Estimated by a model fitted to DFT

## zinc-blende GaP [F-43m], Be on Ga's site next to Hf on Ga's site
surrogate hybrid DFT (HSE06) results
complex binding energy (Fermi energy at mid-gap, isolated defects minus complex): 0.4 eV

## sinoite (Si<sub>2</sub>N<sub>2</sub>O), tungsten–germanium complex (W<sub>Si</sub>–Ge<sub>Si</sub>)
ML-hybrid DFT (HSE06) results
complex binding energy (neutral pair from neutral constituents, isolated defects minus complex): 0.19 eV

## 4H-SiC, chromium–arsenic complex (Cr<sub>i</sub>–As<sub>C</sub>)
ML-estimated hybrid DFT (HSE06) results
remark: shallow levels aren't counted
donor ionization energy (+1/0): 0.61 eV

## ordered Hf<sub>0.5</sub>Zr<sub>0.5</sub>O<sub>2</sub> [Pc], hydrogen–scandium complex (H<sub>i</sub>–Sc<sub>Zr</sub>), ordered mixed crystal
ML-hybrid DFT (HSE06) results
remark: shallow levels aren't counted
donor ionization energy (+1/0): 5.05 eV

## h-BN [P6<sub>3</sub>/mmc], germanium–carbon complex (Ge<sub>B</sub>–C<sub>N</sub>)
ML-predicted hybrid DFT (HSE06) results
complex binding energy (Fermi energy at the conduction band edge, isolated defects minus complex): -0.46 eV

## Si [Fd-3m], La migration by the vacancy mechanism, diamond-cubic, on Si's site, paired with a vacancy of Si, charge 0
surrogate DFT (r2SCAN) results
migration barrier: 2.73 eV

## monoclinic ZrO<sub>2</sub>, vacancy–boron complex (V<sub>Zr</sub>–B<sub>Zr</sub>)
ML-hybrid DFT (HSE06) results
remark: shallow levels aren't counted
acceptor ionization energy (0/−1): 1.25 eV

## beta-Si<sub>3</sub>N<sub>4</sub>, strontium–boron complex (Sr<sub>Si</sub>–B<sub>Si</sub>)
surrogate hybrid DFT (HSE06) results
complex binding energy (B<sub>Si</sub><sup>×</sup> + Sr<sub>Si</sub><sup>•</sup> ⇌ (B<sub>Si</sub>-Sr<sub>Si</sub>)<sup>•</sup>, isolated defects minus complex): 1.65 eV

## alpha-Al<sub>2</sub>O<sub>3</sub>, copper–indium complex (Cu<sub>i</sub>–In<sub>Al</sub>)
ML-hybrid DFT (HSE06) results
complex binding energy (In<sub>Al</sub><sup>×</sup> + Cu<sub>i</sub><sup>••</sup> ⇌ (In<sub>Al</sub>-Cu<sub>i</sub>)<sup>••</sup>, isolated defects minus complex): 0.09 eV

## bulk 2H-WSe<sub>2</sub> [P6<sub>3</sub>/mmc], interstitial silicon diffusion, +2 charge state
surrogate hybrid DFT (HSE06) results
migration barrier: 1.33 eV

## α-quartz SiO<sub>2</sub> [P3<sub>2</sub>21], interstitial antimony diffusion, +1 charge state
ML-estimated DFT (r2SCAN) results
migration barrier: 0.61 eV

## GaSb-I, manganese–zinc complex (Mn<sub>i</sub>–Zn<sub>Ga</sub>)
estimated hybrid DFT (HSE06) results
complex binding energy (neutral pair from neutral constituents, isolated defects minus complex): 0.91 eV

## diamond-cubic Ge [Fd-3m], carbon–selenium complex (C<sub>i</sub>–Se<sub>Ge</sub>)
ML-predicted hybrid DFT (HSE06) results
remark: shallow levels aren't counted
ε(+2/+1) − E<sub>v</sub>: 0.1 eV

## zinc-blende ZnTe [F-43m], interstitial lanthanum diffusion, +3 charge state
surrogate DFT (r2SCAN) results
migration barrier: 1.25 eV

## rutile GeO2 [P42/mnm], C on O's site next to F on O's site
ML-estimated hybrid DFT (HSE06) results
complex binding energy (C<sub>O</sub>′′ + F<sub>O</sub><sup>•</sup> ⇌ (C<sub>O</sub>-F<sub>O</sub>)′, isolated defects minus complex): 1.41 eV

## Cu2O [Pn-3m], interstitial C next to interstitial Cu
ML-predicted hybrid DFT (HSE06) results
remark: shallow levels aren't counted
ε(+1/0) − E<sub>v</sub>: 0.67 eV

## wurtzite GaN [P6<sub>3</sub>mc], molybdenum–boron complex (Mo<sub>Ga</sub>–B<sub>Ga</sub>)
ML-hybrid DFT (HSE06) results
remark: shallow levels aren't counted
E<sub>c</sub> − ε(+3/+2): 2.32 eV

## wurtzite AlN, zinc–carbon complex (Zn<sub>Al</sub>–C<sub>N</sub>)
ML-hybrid DFT (HSE06) results
remark: shallow levels aren't counted
acceptor ionization energy (0/−1): 1.46 eV

## monoclinic HfO2 [P21/c], C on Hf's site next to W on Hf's site
ML-hybrid DFT (HSE06) results
remark: shallow levels aren't counted
ε(−2/−3) − E<sub>v</sub>: 4.88 eV

## cubic Y<sub>2</sub>O<sub>3</sub> [Ia-3], vacancy–tin complex (V<sub>O</sub>–Sn<sub>Y</sub>)
surrogate hybrid DFT (HSE06) results
complex binding energy (Sn<sub>Y</sub><sup>•</sup> + V<sub>O</sub><sup>••</sup> ⇌ (Sn<sub>Y</sub>-V<sub>O</sub>)<sup>•••</sup>, isolated defects minus complex): -0.13 eV

## bulk 2H-WS<sub>2</sub> [P6<sub>3</sub>/mmc], interstitial beryllium diffusion, +2 charge state
ML-estimated hybrid DFT (HSE06) results
migration barrier: 0.64 eV

## beta-Ga<sub>2</sub>O<sub>3</sub>, chromium–silicon complex (Cr<sub>i</sub>–Si<sub>Ga</sub>)
ML-hybrid DFT (HSE06) results
complex binding energy (Si<sub>Ga</sub><sup>•</sup> + Cr<sub>i</sub><sup>•••</sup> ⇌ (Si<sub>Ga</sub>-Cr<sub>i</sub>)<sup>••••</sup>, isolated defects minus complex): -1.03 eV

## C [Fd-3m], interstitial Cu next to interstitial Ni
ML-estimated hybrid DFT (HSE06) results
remark: shallow levels aren't counted
E<sub>c</sub> − ε(+2/+1): 4.64 eV

## rhombohedral LaAlO3 [R-3c], W on La's site next to interstitial H
ML-hybrid DFT (HSE06) results
remark: shallow levels aren't counted
acceptor ionization energy (0/−1): 4.15 eV